Estimates from a network trained on simulations for materials that may not exist:

With ML-DFT (r2SCAN), we obtain for monoclinic CsNb(AsO4)2 [C2/m] (remark: without LO-TO splitting) a top zone-centre optical mode of 1039 cm-1.
With ML-DFT (r2SCAN), we obtain for tetragonal P2O5 [P4/n] (remark: without LO-TO splitting) a top zone-centre optical mode of 1338 cm-1.